Calculated results with some random noise added

approximate HSE06 run on aluminum(III) oxide (C2/m, no. 12), interstitial Cl (Clᵢ) diffusion, θ-phase, charge state -1 finished: E_m along [0 1 0] = 0.2 eV
approximate r2SCAN run on yttrium sesquioxide (Ia3̄, no. 206), interstitial Mg (Mgᵢ) diffusion, bixbyite, charge state +2 finished: three-dimensional migration energy = 1.6 eV